a K2GeO3(1 3 0) slab (space group Cmc21) was studied in ML-r2SCAN+U, where its surface energy σ equals 0.5 J/m2. A (0 1 0) slab of MgIr intermetallic (space group Pmmm) was studied in ML-DFT (r2SCAN), where its surface energy σ equals 1.6 J/m2. Within ML-DFT (r2SCAN), a (1 0 1) slab of hafnium titanium nitride (HfTi2N4) (space group C2/m) is found to have a surface energy σ of 1.3 J/m2. The (021) surface of NiPd3Si2 (space group Pmn21) was studied in ML-DFT (r2SCAN), where its surface energy σ equals 1.6 J/m2.